{"compound": "Ca4Hg8NP7", "space_group": "P4mm, No. 99", "system": "temp. 300 K", "method": "ML-r2SCAN", "c-axis lattice thermal conductivity [W/m-K]": 0.54}
{"compound": "GeHfO4", "space_group": "Pm, No. 6", "system": "temp. 300 K", "method": "ML-r2SCAN", "c-axis lattice thermal conductivity [W/m-K]": 10.1}
{"compound": "Br3Sc", "space_group": "R-3, No. 148", "system": "temp. 300 K", "method": "ML-r²SCAN+rVV10", "c-axis lattice thermal conductivity [W/m-K]": 0.63}
{"compound": "Ag2BiAlO4", "space_group": "I-4", "system": "at 300 K", "method": "ML-r2SCAN", "c-axis lattice thermal conductivity [W/m-K]": 0.73}
{"compound": "ordered LiAl0.5Ga0.5O2", "space_group": "R-3m, No. 166", "system": "temp. 300 K", "method": "ML-r2SCAN", "c-axis lattice thermal conductivity [W/m-K]": 9.6}
{"compound": "Ba2La2O5", "space_group": "Pnma, No. 62", "system": "temp. 300 K", "method": "ML-r2SCAN", "c-axis lattice thermal conductivity [W/m-K]": 1.13}
{"compound": "Nb2BSe4SI5", "space_group": "R-3m", "system": "at 300 K", "method": "ML-r²SCAN+rVV10", "c-axis lattice thermal conductivity [W/m-K]": 0.56}
{"compound": "ordered AgIn0.5Al0.5O2", "space_group": "I-4, No. 82", "system": "temp. 300 K", "method": "ML-r2SCAN", "c-axis lattice thermal conductivity [W/m-K]": 0.82}